Machine-learning estimates, not calculations

- Al (111)/LaScO3 (010): estimated r²SCAN+rVV10 (remark: this method failed a lab check: a work of adhesion's change between two substrates) ideal work of separation 1.36 J m-2
- orthorhombic V3B4 (001) deposited on monoclinic Ni3Sn4 (001): estimated r²SCAN+rVV10 ideal work of separation 3.21 J m-2
- hexagonal MoC (10-10) deposited on hexagonal MoS2 (0001): estimated r²SCAN+rVV10 (remark: this method failed a lab check: work of separation) ideal work of separation 0.65 J m-2
- cubic Ba3SnO (100) deposited on tetragonal Cu2ZnSnS4 (001): estimated r²SCAN+rVV10 (remark: this method failed a lab check: work of separation) ideal work of separation 2.34 J m-2
- tetragonal Gd2BiO2 (001) deposited on tetragonal SrS2 (001): estimated r²SCAN+rVV10 (remark: this method failed a lab check: work of separation) ideal work of separation 3.26 J m-2
- Sr (111)/CeO2 (111): estimated r²SCAN+rVV10 (remark: this method failed a lab check: a work of adhesion's change between two substrates) ideal work of separation 1.94 J m-2
- tetragonal AgIn5Se8 (001) deposited on cubic MgO (100): estimated r²SCAN+rVV10 ideal work of separation 0.48 J m-2
- rhombohedral CrCl3 (0001) deposited on rhombohedral NaRhO2 (0001): estimated r²SCAN+rVV10 ideal work of separation 0.47 J m-2
- R-3m Bi(0001) on Fm-3m Co2MnAl(111): estimated r²SCAN+rVV10 ideal work of separation 1.76 J m-2
- orthorhombic HfSi (210) deposited on tetragonal In (001): estimated r²SCAN+rVV10 ideal work of separation 1.5 J m-2
- cubic LaPt2 (110) deposited on orthorhombic YF3 (010): estimated r²SCAN+rVV10 (remark: this method failed a lab check: work of separation) ideal work of separation 0.94 J m-2
- Cr (110)/RuO2 (100): estimated r²SCAN+rVV10 (remark: this method has passed no lab check, and failed one on pairs that react) ideal work of separation 4.41 J m-2